Surrogate-model predictions

When the Re_Ga-Sn_Zn complex in crystalline InGaZnO4, with Ga and Zn ordered in rows is calculated with surrogate HSE06 (remark: shallow levels aren't counted), the +5/+4 level relative to the VBM is 1.22 eV.

We ran ML-predicted HSE06 on K on Hf's site next to W on Hf's site in monoclinic HfO2 (remark: shallow levels aren't counted) and found that its -3/-4 level, VBM-referenced is 5.67 eV.

When an interstitial Cl atom adjacent to substitutional As on the Ga site in zinc-blende GaAs [F-43m] is calculated with ML-predicted HSE06 (remark: shallow levels aren't counted), the transition level above valence band (+1/0) is 0.9 eV.

When the As_N substitutional defect as a nearest neighbour of Ti substituting for Al in wurtzite AlN is calculated with ML-predicted HSE06, the energy gain upon As_N(0) + Ti_Al(0) → As_N–Ti_Al(0) is 0.49 eV.

When a H interstitial beside substitutional Ge on the Ti sublattice in anatase TiO2 is calculated with estimated HSE06, the association energy for Ge_Ti(0) + H_i(+1) → Ge_Ti–H_i(+1) is 0.1 eV.

We ran estimated HSE06 on Mn on interstitial sites with charge 0 in Y2O3 [Ia-3] (bixbyite) and found that its long-range migration barrier is 0.76 eV.

We ran ML-predicted HSE06 on a Zn atom occupying an Al site next to a Be_i interstitial in alpha-Al2O3 [R-3c] and found that its binding energy (positive if they attract) (Zn_Al(0) + Be_i(+2) → Zn_Al–Be_i(+2)) is 0.42 eV.

We ran ML-predicted HSE06 on substitutional In on the Sn sublattice beside Ca on the Sn site in rutile SnO2 (remark: shallow levels aren't counted) and found that its ε(+1/0) above the valence band maximum is 0.37 eV.

When the Cl-on-N substitution adjacent to an interstitial Cu atom in h-BN is calculated with ML-predicted HSE06 (remark: shallow levels aren't counted), the (+1/0) level measured from the valence band maximum is 4.54 eV.

When the first-neighbour pair formed by the C interstitial and the Sb-on-Ge substitution in diamond-cubic Ge [Fd-3m] is calculated with ML-HSE06 (remark: shallow levels aren't counted), the (+1/0) level measured from the valence band maximum is 0.43 eV.

We ran ML-r2SCAN on the Cd_C-V_C pair in TaC (rock-salt) and found that its migration barrier is 4.11 eV.

When a Ni atom at an interstitial site beside an extra, interstitial Na atom in diamond cubic Si [Fd-3m] is calculated with ML-predicted HSE06, the equilibrium binding energy at the conduction band's bottom is 0.06 eV.